Estimates, from a fitted model

For each compound: ML-estimated band-gap energy [eV]; ML-estimated heat of formation [eV/atom]
Zn₂Be₃K₆Se₈: 3.38 -1.21
Tm0.02Mg0.98FeO3: 1.04 -2.15
Bi₁.₉₉In₀.₀₁Te₃: 0.19 -0.16
Ama2 EuSnHgSe4: 1.81 -0.93
AgScSe₂: 1.35 -1.24
Al2SiPbSe6: 2.29 -0.79
Gd₀.₄Er₀.₆VO₄: 3.61 -3.16
Be₂EuSb₂: 0.59 -0.50